NaLuP2O6H2 [P21/c]; ML-r2SCAN+U shifted to the HSE06 gap; α_direct at λ = 589 nm: 0 per μm
Ag2Cs2SeS3 [C2], Ba on Cs's site, in the growth that favours it most; ML-r2SCAN+rVV10 with HSE06 band edges (remark: further charges may be stable); formation energy (charge +1, Fermi level at VBM): -0.2 eV